Estimated by a model fitted to DFT

Task: estimate the ML-estimated HSE result for a carbon dopant on a zinc site complexed with a sulfur monovacancy in cubic zinc sulfide.
Answer: binding energy of the complex for Fermi energy at the valence band edge (energy released on pairing) -0.74 eV

Q: What does surrogate HSE give for a calcium dopant on a molybdenum site complexed with a tantalum dopant on a molybdenum site in molybdenite (molybdenum disulfide) (space group P6<sub>3</sub>/mmc)?
A: The binding energy of the complex for Ca<sub>Mo</sub><sup>×</sup> + Ta<sub>Mo</sub>′ + h⁺ → (Ca<sub>Mo</sub>–Ta<sub>Mo</sub>)<sup>×</sup> (energy released on pairing) is 0.46 eV.

Q: What does ML-predicted HSE give for a lutetium dopant on a silicon site complexed with an oxygen monovacancy in alpha-quartz silica?
A: The binding energy of the complex for Lu<sub>Si</sub>′ + V<sub>O</sub><sup>×</sup> → (Lu<sub>Si</sub>–V<sub>O</sub>)′ (energy released on pairing) is 0.7 eV.

Q: What does ML-estimated HSE give for an yttrium dopant on a magnesium site complexed with a magnesium monovacancy in magnesium oxide (space group Fm-3m)?
A: The binding energy of the complex for Y<sub>Mg</sub><sup>•</sup> + V<sub>Mg</sub>′′ → (Y<sub>Mg</sub>–V<sub>Mg</sub>)′ (energy released on pairing) is 1.12 eV.

Q: What does surrogate HSE give for a scandium dopant on a gallium site complexed with the iron interstitial in wurtzite gallium nitride?
A: The binding energy of the complex for neutral pair from neutral constituents (energy released on pairing) is 0.34 eV.

Q: What does estimated HSE give for a potassium dopant on a tungsten site complexed with the fluorine interstitial in tungstenite (tungsten disulfide) (space group P6<sub>3</sub>/mmc)?
A: The binding energy of the complex for K<sub>W</sub>′′ + F<sub>i</sub>′ → (K<sub>W</sub>–F<sub>i</sub>)′′′ (energy released on pairing) is 0.13 eV.

Task: estimate the ML-predicted HSE result for a selenium dopant on an oxygen site complexed with the nitrogen interstitial in baddeleyite-type hafnium oxide.
Answer: binding energy of the complex for Fermi level at the host's own trapped hole's level (energy released on pairing) -3.32 eV

Q: What does ML-predicted HSE give for interstitial Cr next to interstitial Ni in diamond cubic Si (space group Fd-3m)?
A: The binding energy of the complex for neutral pair from neutral constituents (energy released on pairing) is 0.3 eV.

Task: estimate the ML-HSE result for Al on Zr's site next to interstitial K in ZrSiO4 (space group I41/amd).
Answer: binding energy of the complex for Al<sub>Zr</sub><sup>×</sup> + K<sub>i</sub><sup>•</sup> → (Al<sub>Zr</sub>–K<sub>i</sub>)<sup>•</sup> (energy released on pairing) 0.64 eV

Q: What does estimated HSE give for Cl on Te's site next to Y on Zn's site in ZnTe (space group F-43m)?
A: The binding energy of the complex for neutral pair from neutral constituents (energy released on pairing) is 1.92 eV.

Q: What does ML-estimated HSE give for Cd on In's site next to Na on Zn's site in InGaZnO4 (space group P2/m) (an ordered alloy)?
A: The binding energy of the complex for neutral pair from neutral constituents (energy released on pairing) is 0.27 eV.

Q: What does ML-predicted HSE give for F on O's site next to Sb on Al's site in α-Al2O3 (space group R-3c)?
A: The binding energy of the complex for neutral pair from neutral constituents (energy released on pairing) is 2.32 eV.